Values estimated by a neural network for known or invented materials.

compound	space group	method	remark	result
amorphous Si56Y23Mg21 oxide	-	ML-r2SCAN with HSE06's shift	a learned potential made the glass; this method failed a lab check	predicted optical band gap Eg from the Tauc plot 6.41 eV
Li2Mg2IrIn6	P4/mmm	ML-r2SCAN meta-GGA	-	E_f -0.24 eV atom⁻¹
Fd-3m LaMg2(111) on P-4m2 Si3Ge(210) [diamond structure (310)]	-	ML-r2SCAN+rVV10 with HSE06 band edges	this method failed a lab check	Schottky barrier Φn 0.34 eV
Au(001) bonded to ZrC(001)	-	ML-r2SCAN+rVV10	this method failed a lab check	reversible work per unit area to separate the interface into two free surfaces 2.20 J/m²